Estimated by a model fitted to DFT

Crystal & Space group & System & Theory & Result \\
\hline
Si3N4 & P63/m & 0 state of Ti on interstitial sites, β-phase & surrogate HSE06 & migration barrier 0.66 eV \\
GaSb & - & Na_Ga–V_Ga complex in the -3 charge state, zinc-blende & surrogate r2SCAN & diffusion barrier 1.98 eV \\
germanium dioxide & P3_121, #152 & vanadium diffusing interstitially, α-quartz, q = +1 & ML-estimated HSE06 & migration barrier 0.93 eV \\
wurtzite ZnO & - & interstitial Ga with charge +1 & ML-estimated r2SCAN & migration barrier 0.71 eV \\
TiO2 & - & Ge on interstitial sites in the +2 charge state, rutile & ML-r2SCAN & migration barrier 0.88 eV \\
Ga2O3 & - & Te interstitial in charge state 0, β-phase & estimated HSE06 & kinetic barrier to long-range diffusion 0.35 eV \\
SiC & F-43m & S on C moving with a neighbouring V_C with charge 0, 3C & surrogate HSE06 & diffusion barrier 4.19 eV \\
ZnTe & - & interstitial Zr atoms in charge state +2, zinc-blende & surrogate r2SCAN & long-range migration barrier 1.45 eV \\
tetragonal ZrO2 & - & Y(i) [+3] & ML-estimated HSE06 & migration energy 2.45 eV \\
NiSi2 & Fm-3m & vacancy-mediated Fe_Ni (V_Ni partner), fluorite-type & ML-estimated r2SCAN & migration barrier 3.77 eV \\
HfO2 & - & interstitial Lu atom [+3], monoclinic & estimated r2SCAN & migration barrier 2.25 eV \\
ZnS & F-43m & interstitial Ge atom carrying total charge 0, zinc-blende & estimated r2SCAN & hopping barrier for long-range diffusion 0.71 eV \\
zinc-blende BAs & - & 0 state of B-site Ni with an adjacent B vacancy & surrogate r2SCAN & rate-limiting migration barrier 3.4 eV \\
Al & Fm-3m & O(i), fcc & ML-estimated r2SCAN & migration barrier 0.85 eV \\
MgO & Fm-3m & Y substituting Mg and migrating via a Mg vacancy [-1], rock-salt & ML-estimated HSE06 & energy barrier for diffusion (excluding formation) 2.79 eV \\
diamond & - & Cr interstitial, q = +3 & ML-estimated HSE06 & energy barrier for diffusion (excluding formation) 2.25 eV \\
In0.5Ga0.5As, with In and Ga in alternate (001) planes (the real alloy is mostly random) & - & Mo in interstitial configuration in the +3 charge state & surrogate HSE06 & migration energy 1.36 eV \\
bulk hexagonal BN & - & Pd on interstitial sites with charge +2 & estimated r2SCAN & energy barrier for diffusion (excluding formation) 0.4 eV \\
ordered crystalline GaInO$_{4}$Zn & P2/m, #10 & interstitial vanadium diffusion, q=+5 & ML-estimated HSE & migration barrier 1.62 eV \\
AlAs (aluminium arsenide) & - & interstitial vanadium diffusion, 2+ charge state & surrogate r²SCAN & migration barrier 1.67 eV \\
SnO & P4/nmm & S hopping via vacancies, tetragonal, on O's site, paired with a vacancy of O, charge 0 & estimated HSE06 & migration energy 2.11 eV \\
La2O3 & P-3m1 & As_O + V_O complex with charge +1, hexagonal & ML-HSE06 & migration barrier 1.89 eV \\
Al2O3 & - & Sc atom at an interstitial site in the +1 charge state, θ-phase & ML-predicted HSE06 & migration energy 1.14 eV \\
Si & - & 0 state of interstitial Se atoms, diamond-cubic & estimated HSE06 & migration barrier 1.54 eV \\